Estimates, from a fitted model

For each compound: ML-estimated tensile modulus [GPa]; ML-estimated Debye temperature [K]; ML-estimated shear modulus [GPa]
Zr2Cr2O7, 280 640 110
Ti0.33V0.67C, 480 925 210
B6H16IN, 15 260 5.9
Br5CoSr5 [C2/m], 27 170 10
CaB2H14N2, 24 388 10
La0.96Ca0.04 [P63/mmc], 34 144 13
Ge0.33Fe0.3015Ni0.0335Sn0.335, 150 348 62
Zr0.39Nb0.61C [Fm-3m], 470 754 200
Ge2.9285Ni1.7495Co0.3Cr0.022, 160 361 62
AlC4GeLi6, 110 570 44
Bi2LiMoO6 [P21/c], 80 283 34
Ti0.66V0.34S, 200 502 80
ScO0.2S0.8Br, 44 233 18
HfSb2ZnZr2, 160 299 61
Nb5.061Ge1.6492Sn0.7068Ga0.583, 230 367 90
Hf2S7Sr3, 90 292 37
H2O2Sr, 48 337 20
CdF1.8Cl0.2 [Pnma], 69 286 27
Ti0.216Cr0.144Ta0.43V0.21C [Fm-3m], 470 662 200
Ti0.97Zr0.03B1.97, 569 1188 260
Mn3Sn0.7Ge0.3N0.76, 150 355 60
Ta0.2V0.8C, 470 809 210
Se6Br2O11, 33 213 13
C2Fe3Si, 300 618 110
Sc1.36Yb0.64Si2O7 [C2/m], 210 592 72
Ba2V1.98Mo0.02O7, 56 292 22
Nd2S7Ti2, 90 327 37
Cu0.92Ni4Sb1.6Ge10.4 [Im-3], 130 321 50
Zr0.65W0.35C, 460 648 190
CrCoRu, 300 474 110
SrSm2Fe2Hg2O9, 120 322 46
Zn7N3, 130 365 51